Compound & Symmetry & Case & Method & Remark & Result \\
\hline
Fr4K2Cu3Sn3O6 & P-1 & - & ML-DFT (r2SCAN) & - & mean electron mass 1.80 electron masses \\
amorphous Si$_{16}$C$_{38}$H$_{46}$ (at.%, mass density 1.914 g cm⁻³) & - & - & ML-r2SCAN+rVV10 & a learned potential made the glass & Young's modulus 99 GPa \\
In2SiO3 & C2/m & - & ML-DFT (r2SCAN) & - & mean electron mass 0.43 electron masses \\
Ca$_4$RbGe$_5$ & Cmcm, orthorhombic & (110) surface plane & ML-DFT-PBEsol & - & surface energy 0.51 J/m² \\